Predictions of a model fitted to DFT for materials that may not exist (not calculations)

Calculations on the vanadium aluminum carbide (0001)/niobium iron antimonide (110) interface with ML-r2SCAN+rVV10 (remark: this method failed a lab check) yield an interfacial work of separation of 4.50 J/m^2.
With ML-r2SCAN+rVV10, we obtain for the ceria (111)/Cr5B3 (112) interface, coincidence cell 2 (remark: this method failed a lab check) an interfacial work of separation of 3.08 J/m^2.
Calculations on I4/m Hf5Te4(100) on R-3 BaSnF6(01-12), fit 2 with ML-r2SCAN+rVV10 (remark: this method failed a lab check) yield an interfacial work of separation of 0.91 J/m^2.
With ML-r2SCAN+rVV10, we obtain for Pm-3m NiAl(110) on P42/mnm MgF2(100) (remark: this method failed a lab check) an interfacial work of separation of 0.41 J/m^2.
With ML-r2SCAN+rVV10, we obtain for the AlB2-type yttrium disilicide (10-10)/zirconium disilicide (021) interface, coincidence cell 2 (remark: this method failed a lab check) an interfacial work of separation of 2.09 J/m^2.
Calculations on Fd-3m LaRh2(110) on Fddd TiGe2(111) with ML-r2SCAN+rVV10 (remark: this method failed a lab check) yield an interfacial work of separation of 3.36 J/m^2.
Calculations on the hexagonal niobium nitride (10-12)/AgCd2GaS4 (100) interface with ML-r2SCAN+rVV10 (remark: this method failed a lab check) yield an interfacial work of separation of 2.57 J/m^2.
Calculations on the gold (100)/BaAg2 (011) interface with ML-r2SCAN+rVV10 (remark: this method failed a lab check) yield an interfacial work of separation of 1.89 J/m^2.
With ML-r2SCAN+rVV10, we obtain for Fm-3m CsF(100) on R-3m GaGeTe(0001) (remark: this method failed a lab check) an interfacial work of separation of 0.21 J/m^2.
Calculations on Fm-3m Mg2Ge(111) on P4/nmm ThOTe(001) with ML-r2SCAN+rVV10 (remark: this method failed a lab check) yield an interfacial work of separation of 0.52 J/m^2.
Calculations on the titanium nitride (100)/platinum silicide (011) interface, coincidence cell 4 with ML-r2SCAN+rVV10 (remark: this method failed a lab check) yield an interfacial work of separation of 1.52 J/m^2.
With ML-r2SCAN+rVV10, we obtain for the tantalum carbide (100)/magnesium heptaboride (010) interface (remark: this method failed a lab check) an interfacial work of separation of 1.90 J/m^2.
With ML-r2SCAN+rVV10, we obtain for the tetragonal yttrium disilicide (101)/Nb3N5 (001) (Cmcm) interface (remark: this method failed a lab check) an interfacial work of separation of 2.31 J/m^2.
With ML-r2SCAN+rVV10, we obtain for the ruthenium (10-10)/tellurium dioxide (101) interface (remark: this method failed a lab check) an interfacial work of separation of 1.85 J/m^2.
With ML-r2SCAN+rVV10, we obtain for Fm-3m LaBi(100) on P63/mmc AgAlO2(11-20) (remark: this method failed a lab check) an interfacial work of separation of 1.24 J/m^2.
With ML-r2SCAN+rVV10, we obtain for F-43m SiC(110) on P4/nmm LaSF(001) (remark: this method failed a lab check) an interfacial work of separation of 1.32 J/m^2.
With ML-r2SCAN+rVV10, we obtain for the silicon disulfide (010)/cesium peroxide (010) interface (remark: this method failed a lab check) an interfacial work of separation of 0.22 J/m^2.
With ML-r2SCAN+rVV10, we obtain for the ditantalum nitride (10-10)/calcium dialuminate (100) interface, coincidence cell 2 (remark: this method failed a lab check) an interfacial work of separation of 1.80 J/m^2.
Calculations on the aluminum antimonide (111)B/CaPdF6 (11-20) interface with ML-r2SCAN+rVV10 (remark: this method failed a lab check) yield an interfacial work of separation of 3.80 J/m^2.
With ML-r2SCAN+rVV10, we obtain for the Ga4GeO8 (001)/cobalt distannide (101) interface (remark: this method failed a lab check) an interfacial work of separation of 0.96 J/m^2.
With ML-r2SCAN+rVV10, we obtain for the titanium nitride (100)/trigonal lanthanum oxide (0001) interface (remark: this method failed a lab check) an interfacial work of separation of 1.08 J/m^2.
With ML-r2SCAN+rVV10, we obtain for the ferroelectric orthorhombic zirconia (110)/platinum silicide (101) interface, coincidence cell 3 (remark: this method failed a lab check) an interfacial work of separation of 1.62 J/m^2.
With ML-r2SCAN+rVV10, we obtain for Pm-3m ZrRu(110) on P41212 TeO2(101) (remark: this method failed a lab check) an interfacial work of separation of 3.35 J/m^2.
With ML-r2SCAN+rVV10, we obtain for the cesium bromide (110)/cubic germanium telluride (100) interface (remark: this method failed a lab check) an interfacial work of separation of 0.29 J/m^2.
Calculations on the lead selenide (110)/lanthanum stannate (100) interface with ML-r2SCAN+rVV10 (remark: this method failed a lab check) yield an interfacial work of separation of 1.15 J/m^2.
With ML-r2SCAN+rVV10, we obtain for P4/nmm NdOCl(001) on P-1 In4Sn3O12(001), fit 2 (remark: this method failed a lab check) an interfacial work of separation of 0.73 J/m^2.
With ML-r2SCAN+rVV10, we obtain for the lead bromide (100)/HgCdTe2 (100) [zincblende (110)] interface (remark: this method failed a lab check) an interfacial work of separation of 0.33 J/m^2.
With ML-r2SCAN+rVV10, we obtain for the platinum (111)/aluminum antimonide (111)A interface, coincidence cell 2 (remark: this method failed a lab check) an interfacial work of separation of 3.17 J/m^2.
With ML-r2SCAN+rVV10, we obtain for I4/mcm Mo5Si3(110) on Fm-3m CaSe(100) (remark: this method failed a lab check) an interfacial work of separation of 1.21 J/m^2.
Calculations on the nickel diantimonide (010)/Ca3GeO (121) interface with ML-r2SCAN+rVV10 (remark: this method failed a lab check) yield an interfacial work of separation of 1.34 J/m^2.
Calculations on the iron (100)/hexagonal molybdenum ditelluride (0001) interface with ML-r2SCAN+rVV10 (remark: this method failed a lab check) yield an interfacial work of separation of 1.09 J/m^2.
With ML-r2SCAN+rVV10, we obtain for the lithium hydride (100)/magnesium metagermanate (11-1) interface, coincidence cell 3 (remark: this method failed a lab check) an interfacial work of separation of 0.89 J/m^2.